Compound & Symmetry & Case & Method & Remark & Result \\
\hline
R-3m KPrS2(10-14) on Pca21 HfO2(100) & - & - & ML-r2SCAN+rVV10 with HSE06 band edges & 4f levels left out & valence offset (film less substrate) 2.25 eV \\
Rh2CoLu3 & P4/mmm & - & ML-r²SCAN & - & bulk modulus 118 GPa \\
amorphous Sb65Se19Te16 & - & - & ML-r2SCAN+rVV10 & a learned potential made the glass & Young's modulus 26.0 GPa \\
AuHgK2Br6 & C2/m & - & ML-r2SCAN+rVV10 & - & hole mass 2.48 m_e \\
amorphous Ta2O5-La2O3 (48 mol% La2O3, balance Ta2O5) & - & - & ML-r2SCAN+rVV10 & a learned potential made the glass & density 7.25 g/cm³ \\
V8Si3Te7 & Amm2 & - & ML-r2SCAN+rVV10 & without LO-TO splitting & top optical phonon 474 cm-1 \\
SnAu3P7 & P2_1/m & sulfur substituting for phosphorus (SP) & ML-DD-RSH-CAM & further charges may be stable & transition level above valence band (+1/0) 0.40 eV \\
Ti2AlC on top of AlN(0001) & - & - & ML-r2SCAN with HSE06 band edges & this method failed a lab check & electron barrier 3.20 eV \\
amorphous SiO2–HfO2 dielectric stack incorporating a layer of Mo–In–O with cation fractions of 50% Mo and 50% In & - & - & ML-r²SCAN & a learned potential made the glass; this method failed a lab check; the HfO2 is largely crystalline & threshold shift -0.194 V \\
GaN–a-Ho0.6Sc0.4O1.5 interface & - & - & ML-r2SCAN with hybrid band edges & a learned potential made the glass; this method failed a lab check; 4f levels left out & electron barrier 1.49 eV \\
Cd6Te9Pd19(11-26) slab & R-3m & - & ML-r2SCAN+rVV10 & - & work function 4.63 eV \\
Ga4Mg5Y24Ge15 & Cmmm & - & ML-r²SCAN & - & energy of formation -0.82 eV/atom \\
Na6CdSi3S2Se8 & C2 & - & ML-HSE06 & - & predicted band gap 3.42 eV \\
Ca2NbIrO6 & Cmce & - & ML-r²SCAN & - & bulk modulus 188 GPa \\
amorphous ZrO2-MgO-HfO2 (28 mol% MgO and 26 mol% HfO2, balance ZrO2) & - & - & ML-r2SCAN with HSE06's shift & a learned potential made the glass; this method failed a lab check & predicted Tauc gap 5.33 eV \\
P-3m1 CaO2H2(0001) on R-3c AlF3(01-12) & - & - & ML-r2SCAN+rVV10 with HSE06 band edges & - & valence offset (film less substrate) 6.32 eV \\
K2O2·8H2O & C2/c & (010) surface, from the bulk band edges & ML-HSE06 & - & ionization energy 6.02 eV \\
InAsP (50% P)/In0.9375Ga0.0625As0.125P0.875 heterojunction, coherently strained to (001)-oriented In0.375Al0.625As & - & - & ML-HSE06+SOC & this method failed a lab check & hole barrier from the first layer into the second 0.26 eV \\
Nb & - & single strontium impurity atom & ML-r²SCAN & - & heat of solution from its element 3.37 eV \\
Bi2GeTe & R3m & - & ML-r²SCAN & - & plasma frequency 1.49 eV \\
hexagonal YCu5(0001)/tetragonal Y2Ge2O7(001) stack & - & - & ML-r2SCAN+rVV10 with HSE06 band edges & this method failed a lab check & electron barrier 0.90 eV \\
film of trigonal BaZnO2(01-12) on tetragonal SrAu2O4(112) & - & - & ML-r2SCAN+rVV10 & this method failed a lab check & work of separation 2.20 J/m² \\
crystalline HfVMo2/a-ZrO2 & - & - & ML-r²SCAN & a learned potential made the glass; this method failed a lab check & effective work function 3.71 eV \\
CuSiTe2(001) slab & C2/m & - & ML-RPBE & - & work function 4.57 eV \\